Learned estimates of DFT results:

We ran ML-r²SCAN on CaPt3Al6 (space group P3m1, no. 156) and found that its mean acoustic wave velocity is 3.13 km/s. When SmRuSn (space group P63mc, no. 186) is calculated with ML-r²SCAN, the mean acoustic wave velocity is 2.36 km/s. We ran ML-r2SCAN+rVV10 on Y5AsSe4 (space group Cm, no. 8) and found that its mean acoustic wave velocity is 3.06 km/s. We ran ML-r²SCAN on TiVAl2 (space group P4/mmm, no. 123) and found that its mean acoustic wave velocity is 4.67 km/s. We ran ML-r²SCAN on ZrNi5As (space group P4/mmm, no. 123) and found that its mean acoustic wave velocity is 2.81 km/s. When Ca2Mg(CO3)3 (space group P31c, no. 159) is calculated with ML-r²SCAN, the mean acoustic wave velocity is 3.84 km/s. When TiMnPt2 (space group P4/mmm, no. 123) is calculated with ML-r²SCAN, the mean acoustic wave velocity is 2.86 km/s. When Hf6ZnSb2 (space group P-62m, no. 189) is calculated with ML-r²SCAN, the mean acoustic wave velocity is 2.71 km/s. We ran ML-r²SCAN on V2InN (space group P63/mmc, no. 194) and found that its mean acoustic wave velocity is 3.92 km/s. We ran ML-r²SCAN on Ti2V3Cr3Ag12Pd12 (space group P3m1, no. 156) and found that its mean acoustic wave velocity is 2.36 km/s. When Sc4Bi2O (space group I4/mmm, no. 139) is calculated with ML-r²SCAN, the mean acoustic wave velocity is 2.60 km/s. When CsTiI3 (space group C2/m, no. 12) is calculated with ML-r2SCAN+U+rVV10, the mean acoustic wave velocity is 1.25 km/s. When Ba3Ge4P6 (space group P21/m, no. 11) is calculated with ML-r²SCAN, the mean acoustic wave velocity is 2.93 km/s. We ran ML-r²SCAN on ZnNb3Ir4 (space group Fm-3m, no. 225) and found that its mean acoustic wave velocity is 2.38 km/s. When MgSO3 (magnesium sulfite) (space group Pnma, no. 62) is calculated with ML-r²SCAN, the mean acoustic wave velocity is 4.75 km/s. We ran ML-r²SCAN on SrCa6Pd3O12 (space group C2, no. 5) and found that its mean acoustic wave velocity is 3.77 km/s. When CoNi2AlC (space group P4/mmm, no. 123) is calculated with ML-r²SCAN, the mean acoustic wave velocity is 4.14 km/s. We ran ML-r2SCAN+U on FeCr2O6 (space group P42/mnm) and found that its mean acoustic wave velocity is 5.30 km/s. When O3Fe2Ge3 (space group I41/amd, no. 141) is calculated with ML-r²SCAN, the mean acoustic wave velocity is 2.75 km/s. When Y9Ga3C2 (space group P-3m1) is calculated with ML-r²SCAN, the mean acoustic wave velocity is 3.42 km/s. We ran ML-r²SCAN on Ca3Ni4Sn3Se2 (space group P4/mmm, no. 123) and found that its mean acoustic wave velocity is 2.66 km/s. We ran ML-r²SCAN on HfTiS3 (space group Cmcm, no. 63) and found that its mean acoustic wave velocity is 3.53 km/s. We ran ML-r²SCAN on Sc3TeS (space group P21/m, no. 11) and found that its mean acoustic wave velocity is 3.30 km/s. We ran ML-r2SCAN+U on Ni2As2O7 (nickel pyroarsenate) (space group P1, no. 1) and found that its mean acoustic wave velocity is 3.75 km/s. When SeZrN2 (space group I41/amd, no. 141) is calculated with ML-r²SCAN, the mean acoustic wave velocity is 3.71 km/s. When Gd4GaIr (space group F-43m, no. 216) is calculated with ML-r²SCAN, the mean acoustic wave velocity is 1.97 km/s. We ran ML-r²SCAN on Hf3Zr2Fe2 (space group C2/m, no. 12) and found that its mean acoustic wave velocity is 2.30 km/s. When Mn5P5S8O12F5 (space group Pccm) is calculated with ML-r2SCAN+U, the mean acoustic wave velocity is 2.73 km/s. We ran ML-r²SCAN on Tl2CdGeSe4 (space group I-42m, no. 121) and found that its mean acoustic wave velocity is 1.57 km/s. We ran ML-r²SCAN on ScHf2C2 (space group P-3m1, no. 164) and found that its mean acoustic wave velocity is 3.24 km/s. We ran ML-r²SCAN on BaPt4Ge6 (space group P-6m2, no. 187) and found that its mean acoustic wave velocity is 1.97 km/s. We ran ML-r²SCAN on Ta2Rh9In (space group C2/m, no. 12) and found that its mean acoustic wave velocity is 3.39 km/s.